Compound	Space group	Theory	Refractive index
monoclinic MgZrSnO4	Pc	ML-HSE06	2.17